Approximate values from a learned model for possibly hypothetical materials:

Calculations on vacancy-mediated Cd self-diffusion in Cd2AlNbO6 in Fm-3m (ion charge: 2, path: the easiest) with ML-HSE06 on a learned potential's paths yield a migration barrier of 2.68 eV.
Calculations on Cd migration by the interstitial mechanism in ZnCdSe2 in P-4m2 (charge: 2, path: the easiest) with ML-r²SCAN+rVV10 on a learned potential's paths yield a migration barrier of 0.47 eV.
With ML-HSE06 on a learned potential's paths, we obtain for vacancy-mediated N self-diffusion in Li2CN2 in R-3 (ion charge: 2, path: the easiest) a migration barrier of 1.06 eV.
With ML-r²SCAN on a learned potential's paths, we obtain for Co interstitial migration in Y5Co3C4 in P4/mbm (path: the easiest) a migration barrier of 0.89 eV.